ML-r2SCAN+rVV10 with HSE06 band edges predicts that P4/mmm Ba2Nb5O9(001) on Fm-3m LiF(100) (remark: this method failed a lab check) has an electron injection barrier of 5.08 eV.
ML-r2SCAN+D3 gives a-Si–Sb–Te–Se (18 at.% Si, 20 at.% Sb, 57 at.% Te and 5 at.% Se) (remark: a learned potential made the glass) an estimated gap without tail states of 1.26 eV.
ML-r2SCAN+rVV10 predicts that the Cr(100)/HfS$_2$ monolayer junction has an unrelaxed work of separation W$_{sep}$ of 3.32 J/m2.
ML-r2SCAN+rVV10 with HSE06 band edges predicts that the pyrochlore La$_2$Zr$_2$O$_7$(110)/rhombohedral BaTiO$_3$(11$\bar{2}$0) interface has a VBM of the film relative to the substrate of 0.06 eV.